| compound | symmetry | case | theory | remark | result |
|---|---|---|---|---|---|
| Ba$_{12}$Mn$_{8}$Ni$_{2}$Sn$_{3}$Au$_{6}$ | R3m | - | ML-DFT-r2SCAN | - | incompressibility 31 GPa |
| Amm2 BaTiO3(100) on Immm Na2PtO2(010) | - | - | ML-r²SCAN+rVV10 | this method failed a lab check | separation work 1.5 J/m^2 |
| Na$_{3}$LaS$_{3}$(211) surface | Pm-3m | - | ML-DFT-r2SCAN | - | E$_{surf}$ 0.5 J/m^2 |
| RbAuF4 | Immm | - | ML-DFT-r2SCAN | - | low-frequency dielectric constant 4.8 |
| hexagonal CdSe (10-10)/SrMoO$_{4}$ (001) interface | - | - | ML-r²SCAN+rVV10 | this method failed a lab check | separation work 0.4 J/m^2 |
| AgFeO(SeO$_{3}$) | Pnma | (011)-oriented surface, from the bulk band edges | ML-DFT-HSE06 | - | ionisation energy 6.7 eV |
| Sr3Ge6O6(CN2)3N4 | P1 | - | ML-PBE0 | - | predicted VBM–CBM gap 5.1 eV |
| GaN–amorphous Ga$_{0.8}$Sc$_{0.2}$O$_{1.09}$N$_{0.27}$ interface | - | - | ML-r²SCAN with hybrid band edges | a learned potential made the glass; this method failed a lab check | E$_{c}$(Ga$_{0.8}$Sc$_{0.2}$O$_{1.09}$N$_{0.27}$) - E$_{c}$(GaN) 0.5 eV |
| SnO$_{2}$ (100)/ZrS$_{3}$ (001) interface | - | - | ML-r²SCAN+rVV10 | this method failed a lab check | separation work 0.3 J/m^2 |
| Sr$_{2}$Si$_{3}$BrN$_{5}$ | P1 | - | ML-DFT-r2SCAN | - | predicted VBM–CBM gap 3.8 eV |
| Zn$_{x}$Cd$_{1-x}$Se (x = 0.0625)/Zn$_{x}$Mg$_{1-x}$Te (x = 0.875) (substrate: Zn$_{0.125}$Cd$_{0.875}$Se(001)) | - | - | ML-HSE06+SOC | this method failed a lab check | E$_{c}$(Zn$_{0.875}$Mg$_{0.125}$Te) - E$_{c}$(Zn$_{0.0625}$Cd$_{0.9375}$Se) 1.4 eV |
| BaAu$_{2}$GeTe$_{4}$ | I222 | Au vacancy (V$_\text{Au}$) diffusion, path: the easiest | ML-r²SCAN on a learned potential's paths | - | E$_{m}$ 0.8 eV |
| Tl$_{2}$Be$_{2}$TiNb$_{2}$O$_{10}$ | I4/mmm | - | ML-DFT-PBEsol | - | predicted VBM–CBM gap 1.7 eV |
| PrNi$_{3}$In$_{6}$ | P-1 | - | ML-DFT-r2SCAN | - | incompressibility 85 GPa |
| InAs$_{1-x}$P$_{x}$ (x = 0.1875)/Hg$_{0.5}$Zn$_{0.1875}$Mg$_{0.3125}$S$_{0.1875}$Se$_{0.8125}$ (substrate: GaAs$_{0.9375}$Sb$_{0.0625}$(001)) | - | - | ML-HSE06+SOC | this method failed a lab check | E$_{v}$(InAs$_{0.8125}$P$_{0.1875}$) - E$_{v}$(Hg$_{0.5}$Zn$_{0.1875}$Mg$_{0.3125}$S$_{0.1875}$Se$_{0.8125}$) 0.8 eV |
| P-3m1 Hf2N2S(0001) on Fd-3m Si(111) | - | - | ML-r²SCAN+rVV10 with HSE06 band edges | - | E$_{v}$(Hf$_{2}$N$_{2}$S) - E$_{v}$(Si) -1.1 eV |
| Hf5Pd2 | C2/c | - | ML-DFT-r2SCAN | - | predicted VBM–CBM gap 0.0 eV |
| Y$_{2}$O$_{2}$Se | P-3m1 | - | ML-DFT-HSE06 | - | predicted VBM–CBM gap 3.1 eV |
| BaWO$_{3}$F$_{2}$ | Pmmn | - | ML-DFT-HSE06 | - | optical dielectric constant 3.1 |
| NaHf$_{2}$InGaN$_{5}$ | C2/m | - | ML-DFT-r2SCAN | - | average lattice thermal conductivity κ$_{L}$ at room temperature without isotope scattering (Boltzmann transport equation, r2SCAN) 9 W m-1 K-1 |
| β-Al$_{1.5}$In$_{0.25}$Ga$_{0.25}$O$_{3}$/β-AlIn$_{x}$Ga$_{1-x}$O$_{3}$ (x = 0.5) (substrate: β-Ga$_{2}$O$_{3}$(−201)) | - | - | an ML model of a dielectric-dependent hybrid+SOC | this method failed a lab check | E$_{c}$(β-AlIn$_{0.5}$Ga$_{0.5}$O$_{3}$) - E$_{c}$(β-Al$_{1.5}$In$_{0.25}$Ga$_{0.25}$O$_{3}$) -0.7 eV |
| ZnO/In$_{x}$Ga$_{1-x}$N (x = 0.375) (substrate: GaN(0001)) | - | - | ML-HSE06+SOC | this method failed a lab check | E$_{c}$(In$_{0.375}$Ga$_{0.625}$N) - E$_{c}$(ZnO) -0.6 eV |
| FrTaO3 | R-3 | - | ML-r²SCAN+rVV10 | - | electron effective mass m* 1.2 m_0 |
| TeSe$_{2}$ | R-3m | N at the Te position | ML-DFT-HSE06 | further charges may be stable | acceptor level (0/−) above E$_{v}$ 0.0 eV |
| AlTlIn2O6 | P21 | - | ML-DFT-r2SCAN | without LO-TO splitting | top zone-centre optical mode 688 1/cm |
| In$_{3}$Ga$_{4}$Sn$_{4}$(100) surface | Amm2 | - | ML-DFT-r2SCAN | - | work function Φ 4.2 eV |
| SmTaO$_{4}$ | C2/c | Ni at the Sm position | ML-DFT-HSE06 | further charges may be stable; 4f levels left out | donor level (+/0) above E$_{v}$ 0.4 eV |
| NbPt$_{2}$ on Ga$_{2}$AsP (110) | - | - | ML-DFT-r2SCAN | - | interfacial energy 0.9 J/m^2 |
| C$_{10}$H$_{18}$N$_{2}$S$_{2}$ | P1 | - | ML-DFT-HSE06 | - | optical dielectric constant 2.7 |
| Ta$_{2}$Nb$_{4}$Ge$_{2}$Sb$_{3}$C$_{3}$ | C2/c | - | ML-DFT-r2SCAN | - | ΔH$_{f}$ -0.5 eV atom⁻¹ |
| V$_{4}$CoTeSe$_{7}$ | F-43m | - | ML-DFT-r2SCAN | - | plasma energy 0.8 eV |
| Ga$_{2}$Fe$_{3}$SnSb$_{6}$(010) surface | Pbam | - | an ML model of the study of adsorption in HSE06 (starting from r²SCAN's structures) | - | hybrid-DFT (HSE06) adsorption energy for *F -0.3 eV |